Estimated by a model fitted to DFT

According to ML-DFT-HSE06, a vanadium substitutional on silicon adjacent to a cadmium substitutional on silicon in 4H-SiC (remark: shallow levels aren't counted) has a transition level ε(2-/3-) measured from the VBM of 3.12 eV.
At the ML-HSE06 level, the first-neighbour pair formed by the Mn interstitial and the Lu-on-Hf substitution in HfO2 [Pca21] (remark: shallow levels aren't counted) shows a ε(-1/-2) above the valence band maximum of 4.74 eV.